Estimated by a model fitted to DFT

compound, method, remark, work of separation W_sep [J m-2]
Ti(0001) grown on CaS(100), estimated r2SCAN+rVV10, this method failed a lab check: work of separation, 1.3
P21/m TaSe3(001) on Fm-3m GeTe(110), estimated r2SCAN+rVV10, this method failed a lab check: work of separation, 0.4
YbIn(110) grown on YIr2(110), estimated r2SCAN+rVV10, -, 3
KLaO2(10-14) grown on hexagonal CdSe(11-20), estimated r2SCAN+rVV10, -, 0.6
W2B(211) grown on Mo2N(100), estimated r2SCAN+rVV10, -, 4.3
SrSn(111) grown on WSi2(001), estimated r2SCAN+rVV10, -, 1.7
Im-3m Ta(111) on P6222 NbSi2(0001), estimated r2SCAN+rVV10, -, 4.5
InTe(100) grown on HfGe2(010), estimated r2SCAN+rVV10, -, 1.1
LaPb3(100) grown on AgSbF6(100), estimated r2SCAN+rVV10, this method failed a lab check: work of separation, 2.7
K(110)/YB2(10−11), estimated r2SCAN+rVV10, "this method has passed no lab check, and failed one on pairs that react", 0.8
Pm-3m LaPb3(111) on Pmmn Ag3Sn(100), estimated r2SCAN+rVV10, -, 1.4
P63/mmc C(0001) on P63/mmc Cr2AlC(10-10), estimated r2SCAN+rVV10, -, 0.3
PbSe(100) grown on ErNiSb(110), estimated r2SCAN+rVV10, -, 1.3
W(110)/rutile-structured GeO2(100), estimated r2SCAN+rVV10, this method failed a lab check: a work of adhesion's change between two substrates, 2.8
HfTe2(0001) grown on TaSe3(10-1), estimated r2SCAN+rVV10, -, 0.2
IrSi(010) grown on HgIn(10-14), estimated r2SCAN+rVV10, -, 2.1
Pt3Si(11-1) grown on Al(111), estimated r2SCAN+rVV10, -, 3.7
Sn(100) grown on Ti(10-11), estimated r2SCAN+rVV10, -, 3
Pm-3m Sc3InN(100) on Pm-3m Ni3Si(100), estimated r2SCAN+rVV10, -, 3.9
P6/mmm TiB2(10-12) on P4/nmm NdSF(001), estimated r2SCAN+rVV10, this method failed a lab check: work of separation, 1.9
ThNi2(10-10) grown on K2S3(110), estimated r2SCAN+rVV10, this method failed a lab check: work of separation, 1.7
Pmmn Ag3Sn(100) on P63/mmc Ti(10-11), estimated r2SCAN+rVV10, -, 3.2
SiTe2(0001) grown on CuAlS2(101), estimated r2SCAN+rVV10, this method failed a lab check: work of separation, 0.2
MnIr(110) grown on ZrGe2(001), estimated r2SCAN+rVV10, -, 3.4